Surrogate-model predictions

| Compound | Space group | System | Theory | Binding energy (positive if they attract) (As_O(+1) + Sn_Hf(0) → As_O–Sn_Hf(+1)) [eV] |
|---|---|---|---|---|
| polar orthorhombic HfO2 | Pca21 | Sn atom occupying a Hf site beside an As_O substitution | surrogate HSE06 | 0.65 |